# Machine-learning estimates for possibly hypothetical materials

Within an ML model of the study of a defect (r2SCAN, against HSE06's band edges, with one trapped carrier's self-interaction removed), a Se dopant on a Br site in Ra₂HgO₂Br₂ (space group C2/m) (remark: further charges may be stable) is found to have a mid-gap defect formation energy in the most favourable chemical-potential limit of 0.9 eV.
Within ML-r2SCAN+rVV10 with HSE06 band edges, antisite O on the Cl sublattice in LuOCl (space group Pmmn) (growth conditions giving the lowest defect formation energy) (remark: further charges may be stable) is found to have a defect formation enthalpy with the Fermi energy at midgap of 1.2 eV.
Within an ML model of the study of a defect (r2SCAN, against HSE06's band edges), W on Nb's site in Li8TaNb7O24 (space group R3) (remark: further charges may be stable) is found to have a mid-gap defect formation energy in the most favourable chemical-potential limit of -1.6 eV.
Within an ML model of the study of a defect (r2SCAN, against HSE06's band edges, with one trapped carrier's self-interaction removed), interstitial Na in Mg3HgS4 (space group P-43m) (remark: further charges may be stable) is found to have a mid-gap defect formation energy in the most favourable chemical-potential limit of 0.7 eV.
Within ML-r2SCAN with HSE06 band edges, antisite Al on the In sublattice in ordered In₀.₁₂₅Al₀.₈₇₅N (space group Cm) (growth conditions giving the lowest defect formation energy) (remark: further charges may be stable) is found to have a defect formation enthalpy with the Fermi energy at midgap of -0.6 eV.
Within an ML model of the study of a defect (r2SCAN, against HSE06's band edges), the Mg interstitial in CuInSnSe₄ (space group I4̄) (remark: further charges may be stable) is found to have a mid-gap defect formation energy in the most favourable chemical-potential limit of 1.1 eV.
A Sb dopant on a Se site in CaYCuTeSe₂ (space group Cmcm) (growth conditions giving the lowest defect formation energy) was studied in ML-r2SCAN+rVV10 with HSE06 band edges (remark: further charges may be stable), where its defect formation enthalpy with the Fermi energy at midgap equals 1.5 eV.
A F vacancy in Y₇ClO₇F₁₀ (space group I4̄m2) (growth conditions giving the lowest defect formation energy) was studied in ML-r2SCAN with HSE06 band edges (remark: further charges may be stable), where its defect formation enthalpy with the Fermi energy at midgap equals 0.1 eV.
Within ML-r2SCAN with HSE06 band edges, a Cu vacancy in BiCuPdSe₃ (space group P2₁2₁2₁) (growth conditions giving the lowest defect formation energy) (remark: further charges may be stable) is found to have a defect formation enthalpy with the Fermi energy at midgap of 0.5 eV.
A S vacancy in ordered MgTe₀.₁₂₅Se₀.₁₂₅S₀.₇₅ (space group P4̄3m) (growth conditions giving the lowest defect formation energy) was studied in ML-r2SCAN+rVV10 with HSE06 band edges (remark: further charges may be stable), where its defect formation enthalpy with the Fermi energy at midgap equals 1.4 eV.
The H interstitial in CaGa₂Se₄ (space group Fddd) (growth conditions giving the lowest defect formation energy) was studied in ML-r2SCAN with HSE06 band edges (remark: further charges may be stable), where its defect formation enthalpy with the Fermi energy at midgap equals 1.9 eV.
A Tb interstitial in FrTbS₂ (space group R3̄m) (growth conditions giving the lowest defect formation energy) was studied in ML-r2SCAN+rVV10 with HSE06 band edges (remark: further charges may be stable), where its defect formation enthalpy with the Fermi energy at midgap equals 1.5 eV.
Interstitial H in MgCd7Te8 (space group F-43m) (in the growth that favours it most) was studied in ML-r2SCAN+rVV10 with HSE06 band edges (remark: further charges may be stable), where its defect formation enthalpy with the Fermi energy at midgap equals 2.0 eV.
In on Ga's site in GaAsO4 (space group P3121) (in the growth that favours it most) was studied in ML-r2SCAN with HSE06 band edges (remark: further charges may be stable), where its defect formation enthalpy with the Fermi energy at midgap equals 0.8 eV.
A Pd vacancy in Ta₂Pd₃Se₈ (space group Pbam) (growth conditions giving the lowest defect formation energy) was studied in ML-r2SCAN with HSE06 band edges (remark: further charges may be stable), where its defect formation enthalpy with the Fermi energy at midgap equals 1.2 eV.
A N dopant on a S site in RbAsSeS₅ (space group Pmn2₁) was studied in an ML model of the study of a defect (r2SCAN+rVV10, against HSE06's band edges) (remark: further charges may be stable), where its mid-gap defect formation energy in the most favourable chemical-potential limit equals 2.8 eV.